According to ML-r2SCAN, tetragonal FeRh5Bi (P4/mmm) has a highest plasma frequency of 4.00 eV. At the ML-r2SCAN level, the (0001) facet of trigonal erbium trihydride (ErH3) (P-3c1) shows a tensile surface stress averaged over directions of 1.24 N/m. According to ML-r2SCAN, Zr2ScIr4Si3 (P-4m2) has a unscreened plasma energy of free electrons of 3.11 eV. At the ML-r2SCAN level, orthorhombic ZrCaTe (Cmc2_1) shows a reflectance (650 nm) of 41.3 %. At the ML-r2SCAN with spin–orbit coupling level, orthorhombic HgBe2Te3 (Fdd2) shows a valence spin splitting coefficient α of 0.1686 eV Å. According to ML-r2SCAN+U, triclinic Y2Cu3O8 (P-1) has a Debye temperature of the mean phonon frequency of 701 K. At the ML-r2SCAN level, tetragonal Sr2AlSn2 (P4_2/mmc) shows a net magnetic moment of 0.001 μB per atom. At the ML-r2SCAN+rVV10 level, orthorhombic SrPdBi3 (Pmn2_1) shows a plasmonic quality −ε1/ε2 at 633 nm of 0.19. According to ML-r2SCAN, orthorhombic La2Os4Zn5 (Fmmm) has a states at the Fermi level of 0.560 per eV per atom. According to ML-r2SCAN, tetragonal YbGa2P2 (I4/mmm) has an isochoric specific heat at 298 K of 0.307 J/(g K). At the ML-HSE06 level, K3SbS3 (Pna21) shows an electronic polarisability of 23.7 Å³ per formula unit. At the ML-r2SCAN+U level, orthorhombic CuZnRuO4 (Imma) shows a highest plasma frequency of 0.79 eV.